Machine-learning estimates, not calculations

When hexagonal NbN(10-11)/tetragonal K2HgO2(001) is calculated with ML-r2SCAN+rVV10 (remark: this method failed a lab check: work of separation), the work of separation is 3.51 J/m². We ran ML-r2SCAN+rVV10 on cubic V3Si(110)/orthorhombic Ag2SiO3(010) (remark: this method failed a lab check: work of separation) and found that its work of separation is 3.21 J/m². When Pnma TiSi(210) on P42/mnm TaO2(100) is calculated with ML-r2SCAN+rVV10, the work of separation is 1.56 J/m². When cubic RhSi(100)/hexagonal AuSn(10-11) is calculated with ML-r2SCAN+rVV10, the work of separation is 1.8 J/m². We ran ML-r2SCAN+rVV10 on cubic LaH2(110)/cubic BaSe(100) (remark: this method failed a lab check: work of separation) and found that its work of separation is 0.57 J/m². When R-3m Ti5Al2C3(0001) on Pmmn RuB2(100) is calculated with ML-r2SCAN+rVV10, the work of separation is 4.74 J/m². When Cu(001) on MgF2(101) (rutile structure) is calculated with ML-r2SCAN+rVV10 (remark: this method failed a lab check: a work of adhesion's change between two substrates), the work of separation is 0.49 J/m². We ran ML-r2SCAN+rVV10 on Hf(0001) bonded to LiTaO3(10−10) (remark: this method failed a lab check: a work of adhesion's change between two substrates) and found that its work of separation is 2.66 J/m². We ran ML-r2SCAN+rVV10 on C15 NdPt2(100)/antifluorite Ir2P(100) and found that its work of separation is 4.28 J/m². We ran ML-r2SCAN+rVV10 on cubic MgAg(110)/orthorhombic NbB(010) and found that its work of separation is 2.76 J/m². When Pm-3m NdZn(110) on P6/mmm AlB2(0001) is calculated with ML-r2SCAN+rVV10, the work of separation is 3.11 J/m². We ran ML-r2SCAN+rVV10 on pyrite-type PtAs2(110)/orthorhombic Sc2Te3(001) and found that its work of separation is 1.08 J/m². When orthorhombic Cu3Sn(001)/rhombohedral UO2F2(0001) is calculated with ML-r2SCAN+rVV10 (remark: this method failed a lab check: work of separation), the work of separation is 0.35 J/m². We ran ML-r2SCAN+rVV10 on hexagonal Cr2AlC(10-10)/cubic TiN(100) and found that its work of separation is 1.27 J/m². We ran ML-r2SCAN+rVV10 on monoclinic Pd5B2(100)/tetragonal Nb5Ge3(101) and found that its work of separation is 3.65 J/m². We ran ML-r2SCAN+rVV10 on cubic ScS(100)/tetragonal LiOH(001) (remark: this method failed a lab check: work of separation) and found that its work of separation is 0.26 J/m².